Surrogate-model predictions

surrogate r2SCAN+rVV10 gives P63/mmc Tc(0001) on Pm-3m TbZn(111) a work of separation of 3.6 J/m2. surrogate r2SCAN+rVV10 gives the CaF2 (111) (Fm-3m)/LaNbO4 (22-1) (C2/c) interface a work of separation of 1.25 J/m2. surrogate r2SCAN+rVV10 predicts that Fm-3m ZrO2(110) on P21/m ZrS3(001) has a work of separation of 0.63 J/m2. surrogate r2SCAN+rVV10 predicts that I41md TaP(101) on F-43m CdTe(110) (remark: this method failed a lab check: work of separation) has a work of separation of 1.3 J/m2. surrogate r2SCAN+rVV10 gives the interface between Cu (111) and calcite-type CaCO3 (10−14) (remark: this method failed a lab check: a work of adhesion's change between two substrates) a work of separation of 0.63 J/m2. surrogate r2SCAN+rVV10 predicts that P63/mmc Ta4AlC3(0001) on F-43m InSb(110) (remark: this method failed a lab check: work of separation) has a work of separation of 2.3 J/m2. surrogate r2SCAN+rVV10 predicts that the interface between CuPd (110) and CrB-type YSi (010) (remark: this method has passed no lab check, and failed one on pairs that react) has a work of separation of 3.16 J/m2. surrogate r2SCAN+rVV10 predicts that the Rh (110) (Fm-3m)/LiGa (111) (Fd-3m) interface has a work of separation of 3.51 J/m2.